ML-r²SCAN+rVV10 gives a cubic V3Ge (111)/tetragonal Ti5Si4 (101) stack (remark: this method failed a lab check) a work per unit area to separate the interface into two free surfaces of 4.43 J m⁻².
ML-r²SCAN+rVV10 predicts that a tetragonal CaCrO4 (110)/tetragonal Sr2TiO4 (001) stack (remark: this method failed a lab check) has a work per unit area to separate the interface into two free surfaces of 0.59 J m⁻².
ML-r²SCAN+rVV10 gives a tetragonal In (101)/orthorhombic PdP2O6 (010) stack (remark: this method failed a lab check) a work per unit area to separate the interface into two free surfaces of 0.90 J m⁻².
ML-r²SCAN+rVV10 predicts that a tetragonal In (110)/tetragonal MgF2 (110) stack, coincidence cell 4 (remark: this method failed a lab check) has a work per unit area to separate the interface into two free surfaces of 0.33 J m⁻².
ML-r²SCAN+rVV10 gives a tetragonal HfSiO4 (110)/cubic Ho2O3 (110) stack (remark: this method failed a lab check) a work per unit area to separate the interface into two free surfaces of 1.57 J m⁻².
ML-r²SCAN+rVV10 gives an orthorhombic AlGaN2 (110) [wurtzite (10-10)]/tetragonal CuInTe2 (001) stack, coincidence cell 2 (remark: this method failed a lab check) a work per unit area to separate the interface into two free surfaces of 0.95 J m⁻².
ML-r²SCAN+rVV10 gives a hexagonal InN (11-20)/orthorhombic SrBi2Ta2O9 (110) stack (remark: this method failed a lab check) a work per unit area to separate the interface into two free surfaces of 1.28 J m⁻².
ML-r²SCAN+rVV10 gives a cubic RbI (110)/cubic Ge (110) stack (remark: this method failed a lab check) a work per unit area to separate the interface into two free surfaces of 0.32 J m⁻².
ML-r²SCAN+rVV10 predicts that an orthorhombic Nb5B6 (010)/tetragonal ZrO2 (101) stack (remark: this method failed a lab check) has a work per unit area to separate the interface into two free surfaces of 2.35 J m⁻².
ML-r²SCAN+rVV10 predicts that P42/mnm MnF2(100) on F-43m InAs(110) (remark: this method failed a lab check) has a work per unit area to separate the interface into two free surfaces of 0.58 J m⁻².
ML-r²SCAN+rVV10 predicts that Fm-3m TiC(100) on Fm-3m MgSe(100) (remark: this method failed a lab check) has a work per unit area to separate the interface into two free surfaces of 0.62 J m⁻².
ML-r²SCAN+rVV10 predicts that a cubic Na (100)/cubic SrTiO3 (110) stack, coincidence cell 2 (remark: this method failed a lab check) has a work per unit area to separate the interface into two free surfaces of 0.88 J m⁻².
ML-r²SCAN+rVV10 gives a tetragonal AgInSe2 (101)/hexagonal NiSb (0001) stack (remark: this method failed a lab check) a work per unit area to separate the interface into two free surfaces of 1.78 J m⁻².
ML-r²SCAN+rVV10 gives Fm-3m ThGe(100) on Pmn21 Cu2HgSiSe4(010) (remark: this method failed a lab check) a work per unit area to separate the interface into two free surfaces of 1.00 J m⁻².
ML-r²SCAN+rVV10 predicts that a trigonal HfS2 (0001)/cubic AgCl (110) stack, coincidence cell 2 (remark: this method failed a lab check) has a work per unit area to separate the interface into two free surfaces of 0.34 J m⁻².
ML-r²SCAN+rVV10 predicts that a cubic Al (111)/cubic Dy2O3 (110) stack (remark: this method failed a lab check) has a work per unit area to separate the interface into two free surfaces of 1.21 J m⁻².
ML-r²SCAN+rVV10 gives an orthorhombic BaSiN2 (010)/rhombohedral GaF3 (01-12) stack, coincidence cell 2 (remark: this method failed a lab check) a work per unit area to separate the interface into two free surfaces of 0.67 J m⁻².
ML-r²SCAN+rVV10 gives a cubic LaS (100)/tetragonal Ba2Nb5O9 (001) stack (remark: this method failed a lab check) a work per unit area to separate the interface into two free surfaces of 1.52 J m⁻².
ML-r²SCAN+rVV10 predicts that a rhombohedral ZnSnF6 (01-12)/cubic MgO (100) stack (remark: this method failed a lab check) has a work per unit area to separate the interface into two free surfaces of 0.40 J m⁻².
ML-r²SCAN+rVV10 predicts that a hexagonal Hf (0001)/orthorhombic TiGe2 (001) stack (remark: this method failed a lab check) has a work per unit area to separate the interface into two free surfaces of 4.01 J m⁻².
ML-r²SCAN+rVV10 predicts that Fd-3m SrPd2(110) on R-3 Te4O9(0001) (remark: this method failed a lab check) has a work per unit area to separate the interface into two free surfaces of 1.84 J m⁻².
ML-r²SCAN+rVV10 predicts that an orthorhombic CsCuO (100)/rhombohedral KErS2 (10-14) stack (remark: this method failed a lab check) has a work per unit area to separate the interface into two free surfaces of 0.63 J m⁻².
ML-r²SCAN+rVV10 predicts that Fm-3m CsF(110) on I-42d CuZnS2(110) (remark: this method failed a lab check) has a work per unit area to separate the interface into two free surfaces of 0.59 J m⁻².
ML-r²SCAN+rVV10 gives a cubic SrN2O6 (110)/tetragonal PdSe (001) stack (remark: this method failed a lab check) a work per unit area to separate the interface into two free surfaces of 0.27 J m⁻².